Estimated by a model fitted to DFT

compound & functional & remark & work of separation [J/m²] \\
\hline
CaAg(010)/hexagonal CdS(10$\bar{1}$0) interface & estimated r2SCAN+rVV10 & this method failed a lab check: work of separation & 1.44 \\
I4/m Zr5Te4(100) on Fm-3m PtIn2(110) & estimated r2SCAN+rVV10 & - & 0.92 \\
WSi$_2$(110)/MgGeP$_2$(110) interface & estimated r2SCAN+rVV10 & this method failed a lab check: work of separation & 1.86 \\
Im-3m W(110) on P6/mmm MgB2(10-11) & estimated r2SCAN+rVV10 & - & 4.4 \\